Machine-learning estimates, not calculations

With surrogate r²SCAN+rVV10, we obtain for CsCl-type TbZn(111) deposited on orthorhombic RuP₂(101) (remark: this method failed a lab check: work of separation) an ideal work of separation (W_sep) of 3.3 J m-2.

Calculations on cubic MgAg(110) deposited on hexagonal PtSn(10-10) with surrogate r²SCAN+rVV10 yield an ideal work of separation (W_sep) of 1.8 J m-2.

With surrogate r²SCAN+rVV10, we obtain for cubic PtSn₂(111) deposited on orthorhombic Sb₂S₃(100) (remark: this method failed a lab check: work of separation) an ideal work of separation (W_sep) of 0.4 J m-2.

Calculations on orthorhombic SrN₆(001) deposited on cubic CaSe(100) with surrogate r²SCAN+rVV10 yield an ideal work of separation (W_sep) of 0.5 J m-2.

With surrogate r²SCAN+rVV10, we obtain for hexagonal Ti(10-10) deposited on cubic CaTe(100) (remark: this method failed a lab check: work of separation) an ideal work of separation (W_sep) of 1.5 J m-2.

Calculations on Pm-3n Mo3Ga(111) on Pnma PdGe(011) with surrogate r²SCAN+rVV10 yield an ideal work of separation (W_sep) of 3.7 J m-2.

With surrogate r²SCAN+rVV10, we obtain for cubic ZrMo₂(100) deposited on CsCl-type PrCd(100) an ideal work of separation (W_sep) of 3.4 J m-2.

Calculations on Pm-3m TmAu(110) on I41/amd YPO4(110) with surrogate r²SCAN+rVV10 (remark: this method failed a lab check: work of separation) yield an ideal work of separation (W_sep) of 1.3 J m-2.